Machine-learning estimates, not calculations

beta-gallia, scandium–silicon defect pair (ScGa–SiGa) by surrogate HSE06 => E<sub>bind</sub> for Sc<sub>Ga</sub>[0] + Si<sub>Ga</sub>[1+] -> (Sc<sub>Ga</sub>-Si<sub>Ga</sub>)[1+] (positive means attraction) 0.07 eV
ordered Hf<sub>0.5</sub>Zr<sub>0.5</sub>O<sub>2</sub> [Pc], nitrogen–vacancy defect pair (NO–VZr), alloy with ordered site occupancy by ML-predicted HSE06 => E<sub>bind</sub> for N<sub>O</sub>[1+] + V<sub>Zr</sub>[2-] -> (N<sub>O</sub>-V<sub>Zr</sub>)[1-] (positive means attraction) 3.78 eV